Machine-learning estimates for known or invented materials.

[ML-r2SCAN+rVV10] Ge1 In2 N4 Zn1 (P3): net magnetic moment = 0.000 μB per atom
[ML-r2SCAN] Ir1 Pd1 Rh1 (P3m1): net magnetic moment = 0.001 μB per atom
[ML-r2SCANh] Zn4AsSe2Cl (I-42m): net magnetic moment = 0.000 μB per atom
[ML-r2SCAN] SrLaHf5AsN6 (P4/nmm): net magnetic moment = 0.000 μB per atom